Q: What does ML-HSE06 + spin-orbit coupling give for the junction between AlSb and Cd$_{0.125}$Mg$_{0.875}$S on InAs(001) (remark: this method failed a lab check)?
A: The hole barrier from AlSb into Cd$_{0.125}$Mg$_{0.875}$S is 2.25 eV.

Q: What does ML-HSE06 + spin-orbit coupling give for the junction between In$_{0.9375}$Al$_{0.0625}$As$_{0.5625}$P$_{0.4375}$ and Cd$_{0.6875}$Mg$_{0.3125}$S on InP(001) (remark: this method failed a lab check)?
A: The hole barrier from In$_{0.9375}$Al$_{0.0625}$As$_{0.5625}$P$_{0.4375}$ into Cd$_{0.6875}$Mg$_{0.3125}$S is 1.45 eV.

Q: What does ML-HSE06 + spin-orbit coupling give for In0.1875Al0.8125Sb/In0.5625Al0.3125Ga0.125Sb on In0.9375Ga0.0625Sb(001) (remark: this method failed a lab check)?
A: The hole barrier from In$_{0.1875}$Al$_{0.8125}$Sb into In$_{0.5625}$Al$_{0.3125}$Ga$_{0.125}$Sb is -0.13 eV.

Task: estimate the ML-HSE06 + spin-orbit coupling result for the junction between GaSb and In$_{0.5}$Al$_{0.0625}$Ga$_{0.4375}$Sb on InP(001) (remark: this method failed a lab check).
Answer: hole barrier from GaSb into In$_{0.5}$Al$_{0.0625}$Ga$_{0.4375}$Sb -0.13 eV